Estimates, from a fitted model

For each compound: ML-estimated static dielectric constant; ML-estimated Vickers hardness H_V [HV]; ML-estimated atomic volume Ω [Å³]
Bi₂Sr₂Se₂Te₃, 54, 105, 32.6
Sr₁.₆Ba₀.₄HoVCe₀.₀₁₈O₆.₀₃₆, 17, 658, 14.76
CsH₄C₄N₂ClO₃, 4.4, 141, 13.65
Nb₂MnSr₃O₉, 40, 796, 13.11
Li₃TaB₀.₀₂₂₈Al₀.₀₅₃₂O₄.₁₁₅, 15, 571, 9.43
Gd₆.₂₆Ga₁.₇₄O₁₂, 14, 860, 14.05
TaPbTbO₆, 24, 652, 13.17
SrPdWO6 (P312), 13, 604, 13.69
NiBa₂O₂Cl₂, 12, 306, 19.92
K₀.₃₂Na₃.₆₈SeO₄W, 8.0, 209, 17.29
ZnLa₂SO₆, 17, 546, 13.28
Y₂Se₄O₁₁, 10, 320, 15.06
Zr₂MgP₂H₄O₁₀, 8, 649, 11.19
Y2MnMgO6, 17, 1114, 10.95
WFe2S4, 19, 463, 16.14
F, 2.8, 53, 15.15
ScGa2N3, 14, 1379, 12.04
Be₃K₂Se₄O₁₂, 6.2, 311, 14.61
Sc₄Sr₃O₉, 24, 848, 13.66
CoLaO₂, 27, 641, 13.72
Zn₃Mn₄CaO₁₂, 27, 1206, 9.74
Y₃Sr₃Si₄H₃O₁₇, 10, 668, 12.04
Ba₂TbNb₀.₉₈Ta₀.₀₂Ce₀.₀₁₈O₆.₀₃₆, 41, 732, 15.20
Mo₂AuLiO₈, 11, 427, 12.94